As<sub>2</sub>O<sub>6</sub>Sr (space group P6<sub>3</sub>/mcm, hexagonal); ML-r2SCAN; electronic dielectric constant 3.25
Ca<sub>3</sub>H<sub>31</sub>Rb<sub>11</sub>Zn<sub>7</sub> (space group I4<sub>1</sub>/acd, tetragonal); ML-r2SCAN; optical dielectric constant calculated with r2SCAN 3.01
NaY4HoSe2S6 (space group P-1); ML-HSE06; electronic dielectric constant 5.21
Cu<sub>2</sub>O<sub>3</sub>Zn<sub>2</sub> (space group C2, monoclinic); ML-r2SCAN; electronic dielectric constant 6.03
AlO<sub>16</sub>SbTe<sub>3</sub>Zn<sub>3</sub> (space group I4<sub>1</sub>md, tetragonal); ML-r2SCAN; electronic dielectric constant 4.19
Hf3N4 (space group I-43d); ML-r2SCAN; optical dielectric constant calculated with r2SCAN 10.2
Ba6SrTi(BO3)6 (space group R-3); ML-r2SCAN; electronic dielectric constant 3.29
Hf<sub>10</sub>O<sub>32</sub>SiZr<sub>5</sub> (space group I-42m, tetragonal); ML-r2SCAN; electronic dielectric constant 4.72